Machine-learning estimates, not calculations

Task: estimate the ML-predicted r²SCAN result for Au hopping between interstitial positions in zinc blende indium phosphide (q=+1).
Answer: migration barrier 0.65 eV

Task: estimate the ML-estimated HSE06 result for O-vacancy-assisted migration of O-site P in hexagonal lanthanum oxide (q=+1).
Answer: migration barrier 1.47 eV

Q: What does estimated r²SCAN give for Al hopping between interstitial positions in α-quartz silica (q=-1)?
A: The migration barrier is 1.46 eV.

Task: estimate the estimated r²SCAN result for Ti-vacancy-assisted migration of Ti-site Mo in rutile titanium dioxide (q=-2).
Answer: migration barrier 2.51 eV